Estimated by a model fitted to DFT

Compound & Functional & Remark & Ideal work of separation [J/m^2] \\
\hline
Pd$_{3}$S (111)/YMg (110) junction & estimated r2SCAN+rVV10 & - & 3.6 \\
Fe (111)/PtSb (10$\bar{1}$1) junction & estimated r2SCAN+rVV10 & - & 3 \\
Cmc21 K2Se3(110) on Fm-3m NaI(100) & estimated r2SCAN+rVV10 & - & 0.2 \\
NbGe$_{2}$ (0001)/Ho$_{2}$O$_{2}$Se (0001) junction & estimated r2SCAN+rVV10 & this method failed a lab check: work of separation & 1.3 \\
P-3m1 TiTe2(0001) on P63/mmc WS2(0001) & estimated r2SCAN+rVV10 & this method failed a lab check: work of separation & 0.3 \\
Dy (0001)/Li$_{2}$CN$_{2}$ (101) junction & estimated r2SCAN+rVV10 & this method failed a lab check: work of separation & 0.8 \\
Cr$_{2}$AlC (0001)/ZrN (100) junction & estimated r2SCAN+rVV10 & - & 2.9 \\
P-3m1 Ta2C(01-11) on P4/nmm TaMoN(001) & estimated r2SCAN+rVV10 & - & 2.4 \\
Fm-3m BaF2(110) on Pm-3m Rb3AuO(110) & estimated r2SCAN+rVV10 & - & 0.6 \\
Cu$_{2}$SnTe$_{3}$ (010)/YMg (110) junction & estimated r2SCAN+rVV10 & - & 1.6 \\
Ti$_{3}$SiC$_{2}$ (10$\bar{1}$2)/MgH$_{2}$ (110) junction & estimated r2SCAN+rVV10 & this method failed a lab check: work of separation & 1.7 \\
Cmcm NbB(010) on P63/mmc V2AlC(0001) & estimated r2SCAN+rVV10 & - & 4.8 \\